Estimated by a model fitted to DFT

[ML-predicted HSE] IGZO in No. 10, I–Mg defect pair (I_O–Mg_Zn), chemically ordered alloy: binding energy of the complex ((I_O-Mg_Zn)[+1] formed from I_O[+1] + Mg_Zn[0], > 0 is attractive) = 0.03 eV